Machine-learning estimates, not calculations

* trigonal Sc2C(01-11)/hexagonal Tb(0001): ML-r2SCAN+rVV10 work of separation 2.21 J/m²
* L12 CuAu3(111)/cubic SrN2O6(111): ML-r2SCAN+rVV10 (remark: this method failed a lab check: work of separation) work of separation 0.33 J/m²
* Cmcm ZrSi2(021) on Fm-3m Ca(110): ML-r2SCAN+rVV10 work of separation 1.99 J/m²
* Na(110) bonded to HfGeO4(001): ML-r2SCAN+rVV10 (remark: this method failed a lab check: a work of adhesion's change between two substrates) work of separation 1.62 J/m²
* I4/m Zr5Te4(100) on F-43m YPtSb(110): ML-r2SCAN+rVV10 (remark: this method failed a lab check: work of separation) work of separation 0.78 J/m²
* tetragonal V3B2(100)/cubic TmMg(100): ML-r2SCAN+rVV10 work of separation 3.51 J/m²
* hexagonal ZrNi3(10-10)/TaN(10-10) (P-62m): ML-r2SCAN+rVV10 work of separation 4.81 J/m²
* orthorhombic SrRuO3(010)/tetragonal YSi2(001): ML-r2SCAN+rVV10 work of separation 3.16 J/m²
* rhombohedral Ba2BiSbO6(01-12)/cubic SrS(100): ML-r2SCAN+rVV10 work of separation 0.74 J/m²
* rhombohedral PdCoO2(0001)/tetragonal Mo2B(101): ML-r2SCAN+rVV10 work of separation 5.16 J/m²
* Pm-3m YbPd(110) on P3221 SiO2(01-11): ML-r2SCAN+rVV10 (remark: this method failed a lab check: work of separation) work of separation 2.24 J/m²
* C15 HfMo2(111)/L21 Co2FeAl(111): ML-r2SCAN+rVV10 work of separation 4.97 J/m²
* Sr(001) on OsB2(110) (ruthenium diboride structure): ML-r2SCAN+rVV10 (remark: this method has passed no lab check, and failed one on pairs that react) work of separation 2.06 J/m²
* P21/m TiS3(10-1) on Fd-3m Si(110): ML-r2SCAN+rVV10 work of separation 1.64 J/m²
* orthorhombic ScSi(010)/α-Ti3AlC2(0001): ML-r2SCAN+rVV10 work of separation 2.81 J/m²
* rhombohedral RbTbSe2(0001)/zinc-blende ZnTe(111)A: ML-r2SCAN+rVV10 work of separation 0.33 J/m²